Learned estimates of DFT results for materials that may not exist (not simulated directly).

CsBa2(BO3)F2 (space group R32) (at 300 K) was studied in ML-r2SCAN, where its frequency below which heat is carried (50%) equals 36 cm-1.
Cu2InGaO4 (space group #2) was studied in ML-r2SCAN, where its mean sound speed equals 3.1 km/s.
Within ML-r2SCAN, Yb4YCr3Si6 (space group #157) is found to have a resistivity times mean free path along best axis of 28 ×10⁻¹⁶ Ω m².
Cs13Na2Th6As7P6 (space group P-3m1) was studied in ML-r²SCAN with spin–orbit coupling, where its valence spin splitting equals 0.0 meV.